Surrogate-model predictions

Compound & Functional & Remark & Work of separation W_sep [J/m^2] \\
\hline
P63/mmc Ta2AlC(0001) on Pnma SrSnO3(001) & estimated r²SCAN+rVV10 & this method failed a lab check: work of separation & 3.81 \\
fluorite-type ThO₂(110)–RuAl(110) interface & estimated r²SCAN+rVV10 & this method failed a lab check: a work of adhesion's change between two substrates & 1.25 \\
hexagonal WS₂(0001) covered by hexagonal Cd(0001) & estimated r²SCAN+rVV10 & this method failed a lab check: work of separation & 0.4 \\
tetragonal Cu₂CdSiTe₄(110) covered by rhombohedral Sb(0001) & estimated r²SCAN+rVV10 & this method failed a lab check: work of separation & 0.35 \\